Calculated results with some random noise added

monoclinic Ga2O3, C at a site normally held by O paired with the O monovacancy at nearest-neighbour distance | approximate HSE06 (remark: C_O–v_O(+6) may not be converged; the host may rearrange around C_O–v_O(+4); the host may rearrange around C_O–v_O(+6)) | depth of the +6/+4 level below the CBM 2.18 eV
4H-SiC, S at a C site beside substitutional N on the C sublattice | approximate HSE06 | E_C − ε(+1/0) 0.15 eV
α-quartz SiO2, Na at an interstitial site as a nearest neighbour of substitutional Ga on the Si site | approximate HSE06 | energy of the +1/0 transition below the conduction band bottom 7.33 eV
α-Al2O3, O vacancy paired with interstitial H | approximate HSE06 (remark: the atom fills the vacancy) | +3/+1 level below the conduction band minimum 6.53 eV
zinc-blende GaAs, O_As-O_As complex | approximate HSE06 (remark: the host may rearrange around O_As–O_As(0)) | +2/0 level below the conduction band minimum 0.9 eV
monoclinic HfO2 (space group P21/c), N_O-Ta_Hf complex | approximate HSE06 (remark: the host may rearrange around N_O–Ta_Hf(+5)) | energy of the +5/+3 transition below the conduction band bottom 5.04 eV
diamond cubic Si (space group Fd-3m), nearest-neighbor pair of tellurium at a silicon site and sulfur on the silicon site | approximate HSE06 | distance of the +2/+1 level below the conduction band 0.28 eV